Surrogate-model predictions

ML-predicted r2SCAN+rVV10 gives a zircon-type ZrSiO4(110)/NaCl-type NaI(100) junction a work of separation of 0.32 J/m².

ML-predicted r2SCAN+rVV10 gives Pm-3m NbO(100) on Pmmn Cu3Al(001) a work of separation of 3.15 J/m².

ML-predicted r2SCAN+rVV10 predicts that a cubic TiN(100)/hexagonal HfB2(0001) junction has a work of separation of 3.18 J/m².

ML-predicted r2SCAN+rVV10 gives P4/mmm NbRu(110) on R-3m Sr3P2O8(0001) (remark: this method failed a lab check: work of separation) a work of separation of 0.91 J/m².

ML-predicted r2SCAN+rVV10 gives a cubic LaSb(100)/trigonal Te(10-10) junction (remark: this method failed a lab check: work of separation) a work of separation of 0.69 J/m².

ML-predicted r2SCAN+rVV10 gives an orthorhombic FeP2(010)/tetragonal AlGaAs2(112) [zincblende (110)] junction a work of separation of 1.08 J/m².

ML-predicted r2SCAN+rVV10 predicts that a trigonal GaPO4(10-10)/columbite-type MgNb2O6(100) junction has a work of separation of 0.63 J/m².

ML-predicted r2SCAN+rVV10 predicts that a cubic ScPt3(111)/rhombohedral SnSb2Te4(0001) junction (remark: this method failed a lab check: work of separation) has a work of separation of 1.5 J/m².

ML-predicted r2SCAN+rVV10 predicts that a rhombohedral Y2C(10-14)/trigonal SrMg2N2(10-11) junction (remark: this method failed a lab check: work of separation) has a work of separation of 1.63 J/m².

ML-predicted r2SCAN+rVV10 gives a rhombohedral Ca2AsI(10-14)/NaCl-type NaI(100) junction a work of separation of 0.62 J/m².

ML-predicted r2SCAN+rVV10 gives an orthorhombic BaBr2(001)/monoclinic Ta2O5(100) junction a work of separation of 0.56 J/m².

ML-predicted r2SCAN+rVV10 predicts that a fluorite-type RaF2(111)/cubic GaAs(111)B junction has a work of separation of 0.98 J/m².